Neural-network predictions for real and hypothetical materials.

compound & symmetry & case & method & result \\
\hline
RaTa2O6 & P42/mnm & (110) surface & ML-r²SCAN & ionization potential 6.18 eV \\
InGaP$_2$ (001)/Zr$_2$Ga interface & - & - & ML-r²SCAN & interfacial energy per unit area (γ$_{int}$) -0.69 J/m² \\